formula, functional, valence offset (film less substrate) [eV]
tetragonal CuAlSe2(110) on top of cubic SiC2N4(110), ML-r²SCAN+rVV10 with HSE06 band edges, 1.80
trigonal SrMg2As2(0001) on top of InSe(0001) [P-6m2], ML-r²SCAN+rVV10 with HSE06 band edges, 1.29
Fm-3m Rb2Se(110) on P4/nmm BiOF(001), ML-r²SCAN+rVV10 with HSE06 band edges, 2.24
orthorhombic BaSiO3(001) on top of rhombohedral CdCN2(11-20), ML-r²SCAN+rVV10 with HSE06 band edges, -1.83
"cubic BAs(110) on top of trigonal Mg3Sb2(01-11), fit 2", ML-r²SCAN+rVV10 with HSE06 band edges, -0.30
tetragonal ThOS(001) on top of tetragonal InGaP2(112) [zincblende (110)], ML-r²SCAN+rVV10 with HSE06 band edges, -1.41
trigonal InSiTe3(0001) on top of monoclinic Ba2ZnO3(001), ML-r²SCAN+rVV10 with HSE06 band edges, 0.67
rhombohedral Sr2NBr(0001) on top of tetragonal BaTiO3(110), ML-r²SCAN+rVV10 with HSE06 band edges, 1.51
rhombohedral Ga7Te10(01-12) on top of tetragonal SnO2(110), ML-r²SCAN+rVV10 with HSE06 band edges, 2.93
cubic NbFeSb(110) on top of orthorhombic CsS(010), ML-r²SCAN+rVV10 with HSE06 band edges, 0.93
rhombohedral SrCN2(01-12) on top of cubic SrTiO3(100), ML-r²SCAN+rVV10 with HSE06 band edges, 0.75
hexagonal Zr2N2S(0001) on top of rhombohedral YI3(0001), ML-r²SCAN+rVV10 with HSE06 band edges, 1.20